Machine-learning estimates, not calculations

| Compound | Space group | System | Method | Result |
|---|---|---|---|---|
| aluminum nitride (AlN) | - | hafnium-for-aluminum substitution complexed with a tin-for-aluminum substitution | surrogate HSE06 | binding energy (positive if they attract) (between neutral defects) 1.74 eV |
| monoclinic HfO$_{2}$ | No. 14 | fluorine-for-oxygen substitution complexed with sodium at an interstitial site | ML-estimated HSE06 | binding energy (positive if they attract) (F_O(-1) + Na_i(-1) → F_O–Na_i(-2)) 0.63 eV |
| gallium nitride (GaN) | - | indium-for-gallium substitution complexed with a silicon-for-nitrogen substitution | ML-HSE06 | binding energy (positive if they attract) (In_Ga(0) + Si_N(-1) → In_Ga–Si_N(-1)) -0.04 eV |
| indium phosphide (InP) | - | gallium-for-phosphorus substitution complexed with a strontium-for-indium substitution | ML-estimated HSE06 | binding energy (positive if they attract) (Ga_P(-1) + Sr_In(-1) → Ga_P–Sr_In(-2)) -0.23 eV |
| 3C-SiC | F-43m | P on Si's site next to interstitial Cu | estimated HSE06 | binding energy (positive if they attract) (P_Si(+1) + Cu_i(-1) → P_Si–Cu_i(0)) 0.73 eV |
| monoclinic hafnium zirconium oxide (HfZrO$_{4}$) | No. 7 | manganese-for-hafnium substitution complexed with potassium at an interstitial site, ordered alloy structure | ML-HSE06 | binding energy (positive if they attract) (Mn_Hf(-2) + K_i(+1) → Mn_Hf–K_i(-1)) 0.87 eV |
| beta-Si$_{3}$N$_{4}$ | No. 176 | gallium-for-nitrogen substitution complexed with hydrogen at an interstitial site | estimated HSE06 | binding energy (positive if they attract) (Ga_N(-1) + H_i(-1) → Ga_N–H_i(-2)) 0.16 eV |
| rutile SnO$_{2}$ | - | phosphorus-for-oxygen substitution complexed with vanadium at an interstitial site | ML-predicted HSE06 | binding energy (positive if they attract) (Fermi level at the valence band's top) -3.16 eV |